Read every value below as a machine-learned estimate of what the stated method would give, not as a calculation or measurement. Some random noise has been added.

Using ML-predicted HSE06, we find that the binding energy (positive if they attract) (between neutral defects) for interstitial Au next to interstitial Li in theta-Al2O3 (C2/m) is 3.2 eV.
Going by ML-predicted r2SCAN, the relaxed film-substrate work of separation for the Cu(111)/B-terminated HfB₂(0001) boundary decorated with 3.9e14 S atoms per square centimetre (remark: not checked against measurements) should be 1.42 J/m^2.
ML-predicted HSE06 | a pair made of a Ni interstitial and a Mn interstitial in quartz-type GeO₂ | E_bind (positive = bound) for neutral pair from neutral constituents | 0.9 eV
Note that the ML-predicted r2SCAN+rVV10 film-substrate work of separation (including relaxation, with the impurity remaining on the surface where it is more stable) for Ta-terminated tungsten carbide-structured TaN(10-12) covered first with a sheet density of 5.8e14 H atoms per cm² and then with Cr(110) (remark: this method has passed no lab check, and failed one on pairs that react) is 3.0 J/m^2.
With the ML-predicted r2SCAN+rVV10 functional, the relaxed work of separation (cost per unit area of detaching the film, with the impurity on the more favourable face) for the Ni(001)/Y₂SiO₅(-111) interface after the addition of 2/3 ML of Cl (remark: this method failed a lab check: a work of adhesion's change between two substrates) works out to about 1.1 J/m^2.
ML-predicted HSE06 predicts the E_bind for neutral defects (positive if bound) for Na on Si's site next to Zr on Si's site in diamond cubic Si (Fd-3m) to be about 2.29 eV.
What does ML-predicted r2SCAN give for the interface segregation energy (referenced to the dopant inside the semiconductor, negative if the best interface site attracts it) of an extra Cu atom between lattice sites at an interface site in the HfOs (relaxed from COD 1523505)/Si(110) stack (remark: an idealized interface)? about -1.55 eV.
The ML-predicted HSE06 data give the pair binding strength (energy by which the neutral pair lies below its separate neutral constituents) for Si on the Mo sublattice and Br occupying one Se site side by side in 1L-MoSe₂ as 2.3 eV.
With exchange and correlation described by ML-predicted r2SCAN+rVV10, the interfacial work of separation for SnO₂(110) coated with Ti(0001), with 8.2e14 atoms/cm² of O at the boundary (remark: this method failed a lab check: a work of adhesion's change between two substrates) is 4.7 J/m^2.
Modelling a sodium substitutional adjacent to the sulfur interstitial (Na<sub>Si</sub>–S<sub>i</sub>) in Si with ML-predicted HSE06, one finds that the binding energy (positive if they attract) (between neutral defects) is about 3.1 eV.
Evaluating the binding energy E_b for neutral pair from neutral constituents (positive = bound) for the scandium interstitial adjacent to a substitutional yttrium atom in Si with ML-predicted HSE06 gives 2.5 eV.
